compound  symmetry  system  method  remark  result
Ta2Ni3S8  Pbam, orthorhombic  H_i center  ML-HSE06  further charges may be stable  (+1/0) charge transition level above the VBM 0.87 eV
perovskite GdTiO3  -  migration of the oxygen interstitial, ion charge: -2, path: the easiest  ML-r2SCAN+U on a learned potential's paths  -  activation energy for migration 0.39 eV
Ru2Zn2B  Cmcm, orthorhombic  -  ML-r2SCAN  -  B_0 200 GPa
Tl3ZnCd2F9  P-3m1, trigonal  -  ML-r2SCAN  -  m_h 2.09 m0
ordered In0.25Al0.75P  P-43m, cubic  Se_P center  ML-r2SCAN with HSE06 band edges  further charges may be stable  (0/-1) charge transition level above the VBM 2.52 eV
Sr2MgAs2  Cmc2_1, orthorhombic  Fe_Mg center, growth conditions giving the lowest defect formation energy  ML-r2SCAN+rVV10 with HSE06 band edges  further charges may be stable  energy of defect formation with the Fermi level at the gap centre 0.80 eV
a-Ga–Sn–Zn–Al–O (16.3 at.% Ga, 14.8 at.% Sn, 4.6 at.% Zn, 2.3 at.% Al and 62 at.% O)  -  -  ML-r2SCAN  a learned potential made the glass  ε(0) 13.1
Ru(0001)/1L-ZrS3 contact  -  -  ML-r2SCAN+rVV10  -  unrelaxed work of separation W_sep 2.99 J m-2